Compound  Space group  Case  Method  Remark  Result
monoclinic ZrTe3 (001)/rhombohedral Ba2PCl (10-14)  -  -  ML-r2SCAN+rVV10  this method failed a lab check  work of separation 0.61 J/m^2
Y3Ge5 deposited on AlGaAs2 (110)  -  -  ML-DFT-r2SCAN  -  interface energy per unit area -0.08 J/m^2
amorphous SiO2/HfO2 with an oxide layer of 75% Mo and 25% U  -  -  ML-DFT-r2SCAN  a learned potential made the glass; this method failed a lab check; the HfO2 is largely crystalline  threshold voltage shift ΔVth -0.240 V
YLa3O6  Ia-3  La-site Eu (Eu_La)  ML-r2SCAN with HSE06 band edges  further charges may be stable  transition level ε(1−/0) measured from the VBM 3.32 eV
Fe3Sr2O8  P-1  (212) face  ML-DFT-r2SCAN  -  ionization potential (IP) 5.31 eV
TaV2C  I4/mmm  -  ML-DFT-r2SCAN  -  resistivity ρ at 300 K 21.3 μΩ cm
bilayer CoCl2  -  -  ML-r2SCAN+rVV10  this method failed a lab check  work of separation 0.207 J/m^2
CaPd5Ge2  Immm  (103) surface  ML-RPBE  -  RPBE adsorption energy of CO -1.12 eV
amorphous P85Co11Zn4 oxide  -  -  ML-r2SCAN+rVV10  a learned potential made the glass  energy of formation ΔEf -2.24 eV atom⁻¹
Au6Hg2Hf  P4/mmm  -  ML-DFT-HSE06  -  estimated Eg 0.00 eV
amorphous Al41Hf36Zr23 oxynitride with 76% N  -  -  ML-r2SCAN with HSE06's shift  a learned potential made the glass; this method failed a lab check  estimated E_Tauc 3.13 eV
Nb3BeTaSiGe  P63/mmc  -  ML-r2SCAN+rVV10  -  estimated Eg 0.00 eV